{"formula": "Hf2NiCu3Pd2", "sg": "Pmn21", "xc": "ML-r²SCAN", "unscreened Drude ħω_p [eV]": 3.8}
{"formula": "Ba9Mg4BMo3N6", "sg": "P63/mmc", "xc": "ML-r²SCAN", "unscreened Drude ħω_p [eV]": 1.5}
{"formula": "Sr3YGa4", "sg": "P4/mmm", "xc": "ML-r²SCAN", "unscreened Drude ħω_p [eV]": 4.5}
{"formula": "La2AgGa", "sg": "P4/mmm", "xc": "ML-r²SCAN", "unscreened Drude ħω_p [eV]": 3.6}
{"formula": "Y3MgV5Pd9Au36", "sg": "P21/m", "xc": "ML-r²SCAN", "unscreened Drude ħω_p [eV]": 2.9}
{"formula": "Ba2Ru5Cu5", "sg": "Pmmm", "xc": "ML-r²SCAN", "unscreened Drude ħω_p [eV]": 3.5}
{"formula": "Zr2TiNi4Ge4", "sg": "Immm", "xc": "ML-r²SCAN", "unscreened Drude ħω_p [eV]": 1.8}
{"formula": "HfOsB2", "sg": "Pnma", "xc": "ML-r²SCAN", "unscreened Drude ħω_p [eV]": 2.3}
{"formula": "BaSr2Mg", "sg": "P4mm", "xc": "ML-r²SCAN", "unscreened Drude ħω_p [eV]": 2.6}
{"formula": "Ca3Hf2TaC6", "sg": "C2/m", "xc": "ML-r²SCAN", "unscreened Drude ħω_p [eV]": 3.6}
{"formula": "Ti3Al2Ga4Ni3", "sg": "P-43m", "xc": "ML-r²SCAN", "unscreened Drude ħω_p [eV]": 2.1}
{"formula": "Pr2Re3B6", "sg": "C2/c", "xc": "ML-r²SCAN", "unscreened Drude ħω_p [eV]": 2.2}
{"formula": "Np3Ga", "sg": "I4/m", "xc": "ML-r²SCAN", "unscreened Drude ħω_p [eV]": 2.8}
{"formula": "TiMn2V2WC4", "sg": "C2/m", "xc": "ML-r²SCAN", "unscreened Drude ħω_p [eV]": 2.6}
{"formula": "Ba2Mg", "sg": "I4/mmm", "xc": "ML-r²SCAN", "unscreened Drude ħω_p [eV]": 2.9}
{"formula": "BaLaAgSi3", "sg": "Fmmm", "xc": "ML-r²SCAN", "unscreened Drude ħω_p [eV]": 2.5}